Surrogate-model predictions

wurtzite GaN, 1NN complex of the Ga monovacancy with interstitial Be by ML-HSE06 → binding energy with pair and constituents neutral 7.86 eV
wurtzite ZnO, In substituting for Zn next to a Ta_Zn substitution by estimated HSE06 → pair binding energy at total charge +2 -0.4 eV
ceria (CeO2) [Fm-3m], As on O's site next to Ta on Ce's site by ML-HSE06 (remark: shallow levels aren't counted) → energy of the 0/-1 transition above the valence band top 3.41 eV
tetragonal GeO2, Ga_Ge-Te_O complex by ML-predicted HSE06 (remark: shallow levels aren't counted) → transition level above valence band (+3/+1) 0.98 eV
diamond (C), Bi_C-Ga_C pair by ML-estimated HSE06 → stabilization energy of the pair in Bi_C(-1) + Ga_C(-1) → Bi_C–Ga_C(-2) -1.11 eV
rhombohedral LiTaO3, +2 state of S_int by ML-HSE06 → migration barrier 1.44 eV
Si2N2O [Cmc21], interstitial Mo atoms [+3], orthorhombic by surrogate r2SCAN → migration barrier 0.95 eV
zinc-blende GaP, Zn substituting for Ga beside Zn in place of one Ga atom by ML-predicted HSE06 (remark: shallow levels aren't counted) → -1/-2 level relative to the VBM 0.33 eV
alpha-quartz SiO2 [P3221], 1NN complex of an extra Fe atom between lattice sites with substitutional Sn on the Si site by ML-predicted HSE06 (remark: shallow levels aren't counted) → transition level below conduction band (+2/+1) 6.35 eV
germanium, one Cu atom in an interstitial position and interstitial Li on neighbouring sites by ML-HSE06 (remark: shallow levels aren't counted) → energy of the +2/0 transition below the conduction band bottom 0.11 eV
w-AlN, O_N substitution paired with a K atom at an interstitial site by ML-HSE06 → charge-conserving binding energy for O_N(+1) + K_i(+1) → O_N–K_i(+2) -0.56 eV
monoclinic HfO2, one Cd atom in place of a host Hf atom in the first coordination shell of the N_O substitutional defect by ML-predicted HSE06 (remark: shallow levels aren't counted) → thermodynamic charge transition level (+2/+1) from the valence band 1.85 eV
fluorite CaF2, Ge_Ca-Na_Ca pair by surrogate HSE06 → binding energy of the -1 complex 0.15 eV
rutile TiO2 [P42/mnm], Y_Ti-K_i pair by ML-HSE06 (remark: shallow levels aren't counted) → transition level below conduction band (+1/0) 3.03 eV
3C-SiC [F-43m], Al on Si's site next to interstitial vanadium (V, which isn't a vacancy) by ML-hybrid DFT (HSE06) → association energy for (Al_Si–vanadiumᵢ)²⁺ formed from Al_Si⁻ + vanadiumᵢ³⁺ (positive means attraction) 1.95 eV
θ-Al2O3, N_O-Mn_i pair by ML-HSE06 → pair binding energy at total charge +1 2.28 eV
HfZrO4 [Pc], Ti occupying one Zr site with the Ag_Zr substitutional defect as its nearest neighbour, an ordered alloy by ML-estimated HSE06 → complex binding energy for total charge +1 0.39 eV
zinc-blende ZnS, extra F atom between lattice sites as a nearest neighbour of the Mn interstitial by surrogate HSE06 → binding energy (positive if they attract) (Fermi level at the conduction band's bottom) 0.19 eV
β-Ga2O3, As-on-Ga substitution and Al occupying one Ga site on neighbouring sites by ML-predicted HSE06 → binding energy (positive if they attract) (Al_Ga(0) + As_Ga(0) → Al_Ga–As_Ga(0)) 0 eV
zinc-blende ZnTe, Zn-site Nb with an adjacent Zn vacancy in charge state +1 by ML-estimated r2SCAN → migration barrier 1.59 eV
bulk 2H-WS2, vacancy on the S sublattice and Te substituting for S on neighbouring sites by ML-predicted HSE06 (remark: shallow levels aren't counted) → E(0/-1) − E_VBM 1 eV
zinc-blende ZnSe [F-43m], nearest-neighbor pair of a Ni atom at an interstitial site and a missing Se atom by ML-HSE06 → pair binding energy at total charge -2 1.05 eV
zinc-blende AlAs, Nb replacing an Al atom beside Be substituting for Al by surrogate HSE06 → binding energy of the neutral pair 1.56 eV
β-Si3N4, V_N vacancy beside I in place of one N atom by ML-estimated HSE06 (remark: shallow levels aren't counted) → transition level above valence band (0/-1) 3.82 eV
litharge-type SnO, F on O's site next to Si on O's site by ML-HSE06 → binding energy in the neutral charge state 0.26 eV
cuprite Cu2O, phosphorus in place of one copper atom next to an extra, interstitial beryllium atom by ML-HSE06 → energy released by the reaction P_Cu(+1) + Be_i(+1) → P_Cu–Be_i(+2) 0.62 eV
monoclinic ZrO2 [P21/c], F on O's site next to interstitial O by ML-HSE06 (remark: shallow levels aren't counted) → transition level for +2/+1 relative to the VBM 0.73 eV
GaAs [F-43m], Sr_Ga-V_Ga pair carrying total charge -4, zinc-blende by ML-HSE06 → hopping barrier for long-range diffusion 2.4 eV
hexagonal La2O3, substitutional Ti on the La site as a nearest neighbour of Fe occupying one La site by ML-estimated HSE06 → binding energy of the pair in charge state -4 0.16 eV
Nb [Im-3m], vacancy-mediated bismuth diffusion, bcc, on Nb's site, paired with a vacancy of Nb by surrogate r2SCAN → energy barrier for diffusion (excluding formation) 1.14 eV